Estimated by a model fitted to DFT

wurtzite GaN, La on the Ga site next to a Li atom occupying a Ga site / ML-estimated HSE06 / reaction energy gain for La_Ga(0) + Li_Ga(-2) → La_Ga–Li_Ga(-2) 0.28 eV
rutile SnO2 (P42/mnm), Na at an interstitial site in the first coordination shell of Mg at a site normally held by Sn / surrogate HSE06 / reaction energy gain for Mg_Sn(-1) + Na_i(+1) → Mg_Sn–Na_i(0) 0.9 eV
monoclinic ZrO2 (P21/c), complex of one Ag atom in place of a host Zr atom and the Ni_Zr substitutional defect at nearest-neighbour separation / ML-HSE06 / fixed-charge binding energy for Ag_Zr(-1) + Ni_Zr(-2) → Ag_Zr–Ni_Zr(-3) 0.53 eV
Hf0.5Zr0.5O2 in hafnia's polar orthorhombic form, with Hf and Zr in alternate (001) planes, Be on the Hf site next to Si substituting for O / estimated HSE06 / binding energy (positive if they attract) (Fermi level at the conduction band's bottom) 0.23 eV